Au3SiP7 (P21/m) by ML-r2SCAN -> plasma frequency 0.91 eV
Ta5Co24 (I-43m) by ML-r2SCAN -> plasma frequency 2.40 eV